Calculated results with some random noise added

approximate HSE06 run on CuAu-I ordered InGaAs2, complex of Be at a Ga site and an In vacancy, an ordered alloy (remark: Be_Ga–v_In(-3) can rearrange into a lower defect; Be_Ga–v_In can rearrange into a lower defect; at or just beyond a band edge in HSE06) finished: -2/-3 level relative to the VBM = 1.16 eV
approximate HSE06 run on CaF2 (space group Fm-3m), O on the F sublattice and the Na_Ca substitutional defect side by side (remark: the host may rearrange around Na_Ca–O_F(+1)) finished: transition level above valence band (+2/+1) = 0.59 eV
approximate HSE06 run on β-Ga2O3, single S atom replacing O paired with Ge at a site normally held by Ga at nearest-neighbour distance finished: +3/+1 ionization level above the VBM = 1.11 eV
approximate HSE06 run on bixbyite In2O3, Zn at an In site next to Zn substituting for In (remark: the host may rearrange around Zn_In–Zn_In(+2); the host may rearrange around Zn_In–Zn_In(+1)) finished: transition level above valence band (+2/+1) = 0.36 eV
approximate HSE06 run on cubic BN, C_N-H_i complex finished: (0/-2) level measured from the valence band maximum = 5.14 eV
approximate HSE06 run on 4H-SiC, O interstitial paired with one H atom in an interstitial position at nearest-neighbour distance (remark: at or just beyond a band edge in HSE06) finished: energy of the -1/-3 transition above the valence band top = 3.34 eV
approximate HSE06 run on monoclinic HfO2, complex of the Nb_Hf substitutional defect and a vacancy on the O sublattice at nearest-neighbour separation finished: transition level for +1/0 relative to the VBM = 3.88 eV
approximate HSE06 run on α-Al2O3, N_O-N_O pair finished: thermodynamic charge transition level (0/-1) from the valence band = 3.5 eV
approximate HSE06 run on β-Si3N4, Ti_Si-H_i complex (remark: some electrons of Ti_Si–H_i(-3) may be the host's own) finished: -2/-3 ionization level above the VBM = 5.87 eV
approximate HSE06 run on hexagonal La2O3, Al_La-N_O complex (remark: Al_La–N_O(+5) may not be converged) finished: transition level above valence band (+5/+4) = 1.54 eV
approximate HSE06 run on alpha-quartz SiO2 (space group P3221), P on Si's site next to Zr on Si's site (remark: the host may rearrange around P_Si–Zr_Si(-1)) finished: thermodynamic charge transition level (+1/-1) from the valence band = 5.72 eV
approximate HSE06 run on wurtzite GaN, Zn_Ga substitutional defect and a single As atom replacing N on neighbouring sites (remark: As_N–Zn_Ga can rearrange into a lower defect) finished: ε(0/-1) above the valence band maximum = 1.54 eV